Throughout this document, values are a machine-learned model's estimates of what the named functional would produce, not calculations or measurements. Some random noise has been added.

Within ML-predicted hybrid DFT (HSE06), the binding energy (neutral pair from neutral constituents, positive means attraction) for La on In's site next to interstitial Ag in bixbyite In2O3 (Ia-3) comes to about 0.3 eV.
Checked the ML-predicted hybrid DFT (HSE06) pairing energy (neutral defects, positive if bound) for a pair made of a substitutional sulfur impurity at the oxygen site and interstitial silver in bixbyite In₂O₃ (#206) and got -0.1 eV.
Evaluating the binding energy (isolated defects minus complex) for neutral pair from neutral constituents for a vacant Te site next to an O interstitial in zincblende CdTe with ML-predicted hybrid DFT (HSE06) gives about 3.26 eV.
For a vacancy of In next to Si on Ga's site in InGaZnO4 (P2/m, an ordered alloy), the E_bind for neutral defects (energy cost of separating the pair) expected from ML-predicted hybrid DFT (HSE06) is 2.8 eV.
The ML-predicted hybrid DFT (HSE06) result for the binding energy (positive if they attract) (between neutral defects) of a defect pair of a substitutional niobium impurity at the gallium site and a vanadium interstitial defect in GaSb-I is 2.3 eV.
The short answer is that the ML-predicted hybrid DFT (HSE06) E_bind (energy released on pairing) for neutral pair from neutral constituents for the B_Ga–Cr_Ga pair in beta-Ga2O3 is 1.2 eV.
As for the nearest-neighbour pair of phosphorus at a site normally held by Mo and tin on the Te sublattice in 1L MoTe2 (remark: all defects neutral), the binding energy with ML-predicted hybrid DFT (HSE06) comes out at 1.28 eV.
The ML-predicted hybrid DFT (HSE06) data give the pairing energy (isolated neutral defects minus neutral pair, positive if bound) for the nearest-neighbour configuration of cobalt on the Mo sublattice and a single S vacancy in 1L MoS2 as 3.1 eV.
According to ML-predicted hybrid DFT (HSE06), the E$_{bind}$ for neutral pair from neutral constituents (energy released on pairing) for the S$_{\mathrm{i}}$-Cl$_{\mathrm{C}}$ associate in 4H-silicon carbide (P6$_3$mc) equals 2.7 eV.
For reference, the ML-predicted hybrid DFT (HSE06) E_b for neutral defects (isolated defects minus complex) for a nearest-neighbor S_i–Cr_i pair in tungstenite (WS2) (#194) is about 2.10 eV.
The ML-predicted hybrid DFT (HSE06) result for the pairing energy (neutral pair from neutral constituents, positive if bound) of Sn_{Al}-Cl_{O} in alpha-Al₂O₃ is 0.5 eV.
With ML-predicted hybrid DFT (HSE06), the neutral binding energy (referenced to the two isolated neutral defects, positive if pairing is favoured) for one platinum atom adsorbed on the sheet paired with barium substituting for Mo at nearest-neighbour distance in 1L MoS2 is 2.4 eV.
Our ML-predicted hybrid DFT (HSE06) estimate of the association energy (neutral pair from neutral constituents, positive if bound) for Si on O's site next to interstitial H in HfZrO4 (Pc, an ordered alloy) is 2.72 eV.
With ML-predicted hybrid DFT (HSE06), the pair binding energy (energy of the isolated neutral defects minus that of the neutral pair) for 1L WSe2 in which the V_W defect has captured an added copper atom on top of the layer is 3.2 eV.
The ML-predicted hybrid DFT (HSE06) data give the binding energy for neutral defects (positive if bound) for Nb on In's site next to interstitial Na in zinc-blende InP (F-43m) as 0.2 eV.
